Within ML-r2SCAN+rVV10 with HSE06 band edges, a film of HfB2 (0001) on monoclinic HfZrO4 (001) [ferroelectric hafnia (100)] (remark: this method failed a lab check) is found to have an n-type SBH of 1.21 eV.
a film of PdTe2 (0001) on SnO2 (110), coincidence cell 4 was studied in ML-r2SCAN+rVV10 with HSE06 band edges (remark: this method failed a lab check), where its n-type SBH equals -0.29 eV.
Within ML-r2SCAN+rVV10 with HSE06 band edges, R-3m PtTe(0001) on Pm-3m KMgH3(110) (remark: this method failed a lab check) is found to have an n-type SBH of 1.89 eV.
Within ML-r2SCAN+rVV10 with HSE06 band edges, a film of Mg (0001) on ZnGeP2 (110) (remark: this method failed a lab check) is found to have an n-type SBH of 0.98 eV.